Estimates, from a fitted model

# ML-estimated refractive index; ML-estimated formation energy [eV/atom]; ML-estimated band gap energy [eV]; ML-estimated Young's modulus E [GPa]; ML-estimated melting temperature T_m [K]
Co0.94Al2.06O4 = 1.83, -2.9, 3.90, 270, 2240
HfTe2Br12 = 2.25, -0.79, 2.49, 15.4, 546
BaAl2Os2Se8 = 2.98, -0.9, 0.92, 54, 1341
In2BeS4 = 2.49, -0.9, 2.77, 66, 1352
RuSrF6 = 1.60, -2.8, 2.33, 63, 927
KHgF3H4O2 = 1.50, -1.5, 4.41, 26.5, 509
RbSbO(AsO4)Cl = 1.67, -1.7, 3.93, 54, 1138
Al6BaTe7S3 = 2.51, -1.0, 2.48, 38.5, 1277
TlRbCl4 = 1.67, -1.3, 3.39, 12.5, 577
Pb0.552Cd0.2594Cu0.0137Ba0.175F2 = 1.67, -2.7, 4.84, 60, 1031
CdY2H6Cl2 = 2.08, -0.9, 3.32, 56, 860
Li2SO3 = 1.57, -2.0, 6.81, 57, 885
Mn2H8Se3N2O12 (P213) = 1.70, -1.0, 3.69, 44.4, 650
N0.8P0.2H4HgCl3 = 1.76, -0.64, 3.86, 14.3, 398
S2H8TeCl6 = 1.80, -0.47, 3.47, 12.5, 317
CuCsF3 = 1.56, -2.4, 3.39, 43.5, 964